Formula, Method, Remark, Ideal work of separation [J/m^2]
P63/mmc AlTi4N3(0001) on P-3m1 Ti2O(0001), ML-r²SCAN+rVV10, this method failed a lab check, 4.95
monoclinic Pd5B2(100)/monoclinic Ga2Se3(010), ML-r²SCAN+rVV10, this method failed a lab check, 1.41
Fm-3m ScSe(100) on Ia-3 Y2O3(110), ML-r²SCAN+rVV10, this method failed a lab check, 1.06
Fm-3m BaTe(100) on P6/mmm AlB2(10-12), ML-r²SCAN+rVV10, this method failed a lab check, 0.85
CsCl-type YAg(111)/SiO2(110) [I-42d], ML-r²SCAN+rVV10, this method failed a lab check, 2.68
cubic SrF2(110)/rhombohedral SrCN2(11-20), ML-r²SCAN+rVV10, this method failed a lab check, 1.01
orthorhombic MgGeN2(010)/tetragonal GeO2(100), ML-r²SCAN+rVV10, this method failed a lab check, 1.56
I4/mmm Ba3In2O6(001) on I4/mmm Ca4As2O(001), ML-r²SCAN+rVV10, this method failed a lab check, 1.15
rhombohedral RbTmS2(10-14)/monoclinic Ga2O3(100), ML-r²SCAN+rVV10, this method failed a lab check, 0.67
"tetragonal LaOCl(001)/t-HfO2(101), coincidence cell 4", ML-r²SCAN+rVV10, this method failed a lab check, 0.56
P63/mmc NbSe2(0001) on P63/mmc PtSn(10-10), ML-r²SCAN+rVV10, this method failed a lab check, 0.84
cubic BAs(110)/rhombohedral KLaTe2(10-14), ML-r²SCAN+rVV10, this method failed a lab check, 0.46
orthorhombic Ba3P4(010)/orthorhombic BaAg2(011), ML-r²SCAN+rVV10, this method failed a lab check, 0.88
trigonal SnS2(0001)/hexagonal Zr(0001), ML-r²SCAN+rVV10, this method failed a lab check, 3.91
F-43m AgI(110) on P-1 HfZrO4(001) [baddeleyite (001)], ML-r²SCAN+rVV10, this method failed a lab check, 0.43
hexagonal TaB2(0001)/cubic CdS(111)A, ML-r²SCAN+rVV10, this method failed a lab check, 2.71